the Ga(010)/Sn-terminated 211 MAX-type Zr2SnC(0001) interface was studied in ML-r2SCAN+rVV10 (remark: this method failed a lab check), where its work of separation W_sep equals 1.86 J m-2.
Within ML-r2SCAN+rVV10, Au(001) on Nb2O5(100) (B-type pentoxide structure) (remark: this method failed a lab check) is found to have a work of separation W_sep of 0.65 J m-2.
Within ML-r2SCAN+rVV10, the Re(0001)/Pt-terminated delafossite-type PtCoO2(0001) interface (remark: this method failed a lab check) is found to have a work of separation W_sep of 6.25 J m-2.
Within ML-r2SCAN+rVV10, the Tl(0001)/rock salt-type HfC(001) interface (remark: this method failed a lab check) is found to have a work of separation W_sep of 1.13 J m-2.